Estimated by a model fitted to DFT

orthorhombic ZrGe2(001) with a tetragonal Ta2B(101) overlayer was studied in surrogate r²SCAN+rVV10, where its separation work equals 3.44 J/m^2.

Within surrogate r²SCAN+rVV10, Fm-3m VH2(110) on Pnma ThS2(100) (remark: this method failed a lab check: work of separation) is found to have a separation work of 1.2 J/m^2.

Within surrogate r²SCAN+rVV10, cubic V3Sb(110) with a cubic LaH2(111) overlayer is found to have a separation work of 2.44 J/m^2.

Pbcn V2C(010) on R-3c FeBO3(10-11) was studied in surrogate r²SCAN+rVV10 (remark: this method failed a lab check: work of separation), where its separation work equals 2.99 J/m^2.

tetragonal Ba2TiSi2O8(100) with a hexagonal BeO(10-10) overlayer was studied in surrogate r²SCAN+rVV10, where its separation work equals 1.08 J/m^2.

Within surrogate r²SCAN+rVV10, I-42d ZnGeP2(101) on P4mm BaTiO3(110) is found to have a separation work of 0.83 J/m^2.

Within surrogate r²SCAN+rVV10, hexagonal Re(10-11) with a cubic Mo3Ge(110) overlayer is found to have a separation work of 5.49 J/m^2.

cubic YNiSb(100) with a cubic Ti2C(100) overlayer was studied in surrogate r²SCAN+rVV10 (remark: this method failed a lab check: work of separation), where its separation work equals 2.4 J/m^2.

Within surrogate r²SCAN+rVV10, orthorhombic NiGe(001) with a hexagonal YSi2(11-20) overlayer is found to have a separation work of 1.8 J/m^2.

cubic Rb2SnCl6(111) with a hexagonal Ta2GaC(0001) overlayer was studied in surrogate r²SCAN+rVV10 (remark: this method failed a lab check: work of separation), where its separation work equals 1.74 J/m^2.

I4/mmm TaNi2(112) on Pm-3m Pd3Sn(100) was studied in surrogate r²SCAN+rVV10, where its separation work equals 4.54 J/m^2.

tetragonal CuBS2(103) with a tetragonal WB(001) overlayer was studied in surrogate r²SCAN+rVV10 (remark: this method failed a lab check: work of separation), where its separation work equals 1.37 J/m^2.

cubic RbF(100) with an orthorhombic ZrGe2(001) overlayer was studied in surrogate r²SCAN+rVV10 (remark: this method failed a lab check: work of separation), where its separation work equals 0.8 J/m^2.

Within surrogate r²SCAN+rVV10, R-3m B(01-12) on I-42d SiO2(110) is found to have a separation work of 3.35 J/m^2.

Pm-3m Ti3InN(110) on Fd-3m CoCr2O4(110) was studied in surrogate r²SCAN+rVV10 (remark: this method failed a lab check: work of separation), where its separation work equals 4.03 J/m^2.

Within surrogate r²SCAN+rVV10, cubic LaPt2(110) with an orthorhombic HfGe2(010) overlayer is found to have a separation work of 2.91 J/m^2.

Within surrogate r²SCAN+rVV10, cubic AlP(111)A with a GaSe(0001) (P-6m2) overlayer is found to have a separation work of 0.4 J/m^2.

cubic GeTe(110) with a hexagonal C(0001) overlayer was studied in surrogate r²SCAN+rVV10 (remark: this method failed a lab check: work of separation), where its separation work equals 0.34 J/m^2.

Pmmn Cu3Al(100) on P63/mmc Ti2GaN(0001) was studied in surrogate r²SCAN+rVV10, where its separation work equals 4.3 J/m^2.

Within surrogate r²SCAN+rVV10, Ti-terminated aluminium diboride-structured TiB2(0001) with a Nb(110) overlayer (remark: this method has passed no lab check, and failed one on pairs that react) is found to have an ideal work of separation (W_sep) of 4.91 J/m^2.

I4/mmm BaO2(001) on R-3m NaLuS2(10-14) was studied in surrogate r²SCAN+rVV10, where its separation work equals 1.09 J/m^2.

Within surrogate r²SCAN+rVV10, orthorhombic YFeO3(110) with a hexagonal Mg(0001) overlayer (remark: this method failed a lab check: work of separation) is found to have a separation work of 1.84 J/m^2.

trigonal Ta2C(0001) with a cubic ThN(100) overlayer was studied in surrogate r²SCAN+rVV10, where its separation work equals 2.5 J/m^2.

Ni(001) on MoSi2(110) (molybdenum disilicide structure) was studied in surrogate r²SCAN+rVV10 (remark: this method has passed no lab check, and failed one on pairs that react), where its ideal work of separation (W_sep) equals 4.57 J/m^2.